Q: What does ML-r2SCAN with HSE06 band edges give for interstitial Cu in BaCO3 (space group Pnma) (in the growth that favours it most) (remark: further charges may be stable)?
A: The formation energy in the +2 charge state with the Fermi level at the valence band maximum is -2.05 eV.

Task: estimate the ML-r2SCAN with HSE06 band edges result for interstitial S in samarium(III) sulfide (Sm2S3) (space group P2_1/c) (Δμ at the growth limit of lowest defect ΔHf) (remark: further charges may be stable).
Answer: formation energy in the +2 charge state with the Fermi level at the valence band maximum 0.30 eV

Task: estimate the ML-r2SCAN+rVV10 with HSE06 band edges result for a Cd vacancy in Mg2CdSe3 (space group Cc) (Δμ at the growth limit of lowest defect ΔHf) (remark: further charges may be stable).
Answer: formation energy in the +2 charge state with the Fermi level at the valence band maximum 1.29 eV

Q: What does ML-r2SCAN+rVV10 with HSE06 band edges give for O on S's site in PS2 (space group P21) (in the growth that favours it most) (remark: further charges may be stable)?
A: The formation energy in the +2 charge state with the Fermi level at the valence band maximum is 0.77 eV.